Estimated by a model fitted to DFT

According to surrogate HSE06, the Na-Hf pair (Na_i–Hf_Ge) in α-quartz GeO2 (remark: shallow levels aren't counted) has a (-1/+1) transition level below the conduction band of 0.65 eV.
At the surrogate HSE06 level, Hf on Al's site next to Sn on Al's site in alpha-Al2O3 (space group R-3c) shows an E_bind for neutral defects (positive = bound) of 2.62 eV.
At the ML-HSE06 level, the F-vacancy pair (F_i–V_Zn) in ZnO (zinc oxide) shows an E_bind for (V_Zn-F_i)• formed from V_Zn• + F_i× (positive = bound) of 2.07 eV.
According to ML-predicted HSE06, vanadium on a lattice site paired with Sn on a lattice site in C (space group #227) has an E_bind for (Sn_C-vanadium_C)•• formed from Sn_C× + vanadium_C• + h⁺ (positive = bound) of 0.29 eV.
According to surrogate HSE06, the Pt-Mg pair (Pt_Si–Mg_C) in 4H-SiC has an E_bind for (Mg_C-Pt_Si)′ formed from Mg_C′ + Pt_Si× (positive = bound) of 2.08 eV.
According to ML-HSE06, Zr hopping between interstitial positions in SrTiO3 (strontium titanium oxide) (space group #140) (tetragonal, q=+2) has a migration barrier of 1.94 eV.
According to ML-predicted HSE06, the vacancy-N pair (V_O–N_O) in baddeleyite-type HfO2 (remark: shallow levels aren't counted) has a (-2/-1) double acceptor level above the valence band of 5.57 eV.
According to ML-estimated HSE06, interstitial C next to interstitial F in monoclinic ZrO2 (space group P21/c) has an E_bind for neutral defects (positive = bound) of 2.57 eV.
According to ML-predicted HSE06, the Cu-vacancy pair (Cu_i–V_Ga) in monoclinic Ga2O3 has an E_bind for neutral defects (positive = bound) of 6.49 eV.
According to ML-HSE06, the N-N pair (N_i–N_i) in α-quartz SiO2 (space group #154) has an E_bind for (N_i-N_i)× formed from N_i× + N_i× (positive = bound) of 2.9 eV.
According to ML-predicted HSE06, Sn on Mg's site next to interstitial Na in MgO (space group Fm-3m) has an E_bind for (Sn_Mg-Na_i)••• formed from Sn_Mg•• + Na_i• (positive = bound) of -0.85 eV.
According to ML-HSE06, the Sn-Sb pair (Sn_Al–Sb_La) in rhombohedral LaAlO3 (space group #167) has an E_bind for (Sb_La-Sn_Al)′′′ formed from Sb_La′′ + Sn_Al× + e⁻ (positive = bound) of 0.5 eV.